Rough figures, taken from calculations and perturbed at random.

For C on Si's site next to Ge on Si's site in beta-Si3N4 (P63/m), the binding energy (positive if they attract) (between neutral defects) at the approximate HSE06 level of theory is -0.13 eV.
Evaluating the binding energy (positive if they attract) (Ga_Zn(+1) + W_In(+2) → Ga_Zn–W_In(+3)) for the W-Ga pair (WIn–GaZn) in monoclinic InGaZnO₄ (P2/m, chemically ordered alloy) with approximate PBE0 gives -0.60 eV.
Checked the approximate r²SCAN+rVV10 with HSE06 band edges conduction offset (film less substrate) for hexagonal BeO(101̄0) on a tetragonal ZnCN₂(100) substrate and got about 3.50 eV.
For Ptᵢ diffusion in InP (neutral charge state), the approximate r2SCAN migration barrier (in all three dimensions) is about 1.1 eV.
[approximate HSE06] The binding energy (positive if they attract) (between neutral defects) for Ge on Zr's site next to Si on Zr's site in monoclinic ZrO2 (P21/c) is 0.27 eV.
Property: transition level below conduction band (+1/0); system: Lu on Hf's site next to W on Hf's site in monoclinic HfO2 (P21/c); approximate HSE06 value: about 2.7 eV.
The entry for Ptᵢ diffusion in cubic CaF₂ (Fm3̄m, fluorite-type, neutral charge state) records the approximate HSE06 migration barrier (in all three dimensions) as about 0.6 eV.
Based on approximate r2SCAN, the energy relative to the main interface site (as an interstitial, in the interface) for Cu as an interstitial at the interface of Si0.75Ge0.25 on Si(110) (1.19×10¹⁴ per cm²) (remark: the alloy is an ordered stand-in) is estimated at about 0.0 eV.
According to approximate dielectric-dependent hybrid with spin–orbit coupling, the electron barrier from the first layer into the second for the β-AlₓIn₁₋ₓGaO₃ (x = 0.5)/β-(AlₓGa₁₋ₓ)₂O₃ (x = 0.375) heterojunction, strained to β-Ga₂O₃ (001) equals about 0.6 eV.
The short answer is that the approximate r2SCAN segregation energy per defect for a (10-11) grain boundary in Ru with O in hole 2 is -1.10 eV.
Turning to As migration by the vacancy mechanism in SiC (P63mc, 4H, on Si's site, paired with a vacancy of Si, charge -2, unpaired electrons: 1), the approximate r2SCAN upper bound on the migration barrier (in all three dimensions) amounts to 3.8 eV.
For a vacancy of O next to a vacancy of O in α-quartz SiO2 (P3221), we find the approximate HSE06 transition level above valence band (0/-1) to be 7.8 eV.
At the approximate HSE06 level, the binding energy (positive if they attract) (N_B(+2) + v_B(0) → N_B–v_B(+2)) for the vacancy-N pair (VB–NB) in h-BN (remark: N_B–v_B(+2) may not be converged; N_B(+2) may not be converged; v_B can rearrange into a lower defect) is 3.44 eV.
Note on cubic RuAl(100) grown on orthorhombic Sb₂Se₃(100) (remark: this method failed a lab check: work of separation): work of separation with approximate r²SCAN+rVV10 is about 3.05 J/m².
For the binding energy (positive if they attract) (Li_Zn(-1) + H_i(-1) → Li_Zn–H_i(-2)) for the H-Li pair (Hᵢ–Li_Zn) in ZnSe, the approximate HSE06 value is 0.0 eV.
Going by approximate r2SCAN, the energy relative to the main interface site (in place of Ge, in the interior of Ge) for substitutional Te on Ge or Si sites at the Ge/Si(111) interface (1.95·10¹⁴ at./cm²) should be 0.27 eV.
Density functional theory with approximate HSE06 puts the metastable transition level below conduction band (+2/+1) for the Si-N pair (SiGe–NO) in rutile GeO₂ at 2.87 eV.
With exchange and correlation described by approximate HSE06, the binding energy (positive if they attract) (between neutral defects) for the Ti-Sr pair (TiHf–SrHf) in ferroelectric orthorhombic HfO₂ (remark: the host may rearrange around Sr_Hf–Ti_Hf(0)) is 0.86 eV.
